# Predictions of a model fitted to DFT for possibly hypothetical materials (not simulated directly)

GaHf2N [#63] was studied in ML-DFT (r2SCAN), where its 650 nm reflectance equals 53.0 %.